Rough figures, taken from calculations and perturbed at random

Task: estimate the approximate HSE06 result for a complex of N at an O site and a H_i interstitial in HfO2 (space group Pca21).
Answer: pair binding energy (N_O(-1) + H_i(+1) → N_O–H_i(0)) 1.2 eV

Task: estimate the approximate HSE06 result for the F-on-O substitution paired with the Li-on-Ga substitution at nearest-neighbour distance in β-Ga2O3.
Answer: ε(+2/+1) measured down from the conduction band edge 3.99 eV

Q: What does approximate HSE06 give for the 1NN complex of Mg on the Si sublattice with an empty Si lattice site in 4H-SiC (remark: Mg_Si–v_Si(-1) can rearrange into a lower defect; the host may rearrange around Mg_Si–v_Si(-1); Mg_Si–v_Si(-2) can rearrange into a lower defect; Mg_Si–v_Si can rearrange into a lower defect)?
A: The -1/-2 thermodynamic level (from VBM) is 1.78 eV.

Task: estimate the approximate HSE06 result for Mg on Zr's site next to a vacancy of O in monoclinic ZrO2 (space group P21/c).
Answer: fixed-charge binding energy (q = -1) 0.9 eV